| Crystal | Symmetry | System | Functional | Remark | Result |
|---|---|---|---|---|---|
| orthorhombic Zr2EuN6 | Pbam | - | ML-DFT-r2SCAN | - | interband ε2 (1 eV) 11.1 |
| tetragonal Pd$_9$In$_2$Bi | P4/mmm | - | ML-DFT-r2SCAN | - | elastic constant (C44) 65.9 GPa |
| monoclinic BaGeO$_2$(SO$_4$) | P2$_1$/c | - | ML-r²SCAN shifted to the HSE06 gap | - | birefringence at 589 nm 0.0239 |
| trigonal Y$_4$Si$_2$AgGe$_2$Pt$_3$ | P$\bar{3}$m1 | - | ML-DFT-r2SCAN | - | reflectance (650 nm) 49.6 % |
| hexagonal SiO$_2$ | P$\bar{6}$m2 | V$_\text{O}^{0}$, O-rich growth conditions | ML-DFT-r2SCAN | - | unrelaxed formation energy 6.8 eV |
| glassy SiPTiO$_x$ (Si:P:Ti = 66:20:14) | - | - | ML-r²SCAN with HSE06's shift | a learned potential made the glass; this method failed a lab check | refractive index at 633 nm 1.567 |
| cubic La$_4$MgIr | F$\bar{4}$3m | - | ML-DFT-r2SCAN | - | rms Fermi velocity 1.72 ×10⁵ m/s |
| Ca3CrW2O12 | Pca21 | - | ML-DFT-r2SCAN | - | widest phonon gap 150 cm-1 |
| tetragonal KGaTe$_2$ | I4/mcm | - | ML-DFT-HSE06 | - | predicted least direct gap 1.85 eV |
| rhombohedral Ca$_2$La$_2$Al$_{15}$ | R$\bar{3}$m | - | ML-DFT-r2SCAN | - | transverse sound speed 3.31 km/s |
| trigonal Pr$_4$MgFe$_2$Ag$_3$Ru$_2$ | P$\bar{3}$m1 | - | ML-DFT-r2SCAN | - | density 7.71 g/cm³ |
| orthorhombic Rb$_2$SrBr$_4$ | Fdd2 | - | ML-r²SCAN+rVV10 shifted to the HSE06 gap | - | refractive index at 589 nm (along c) 1.67 |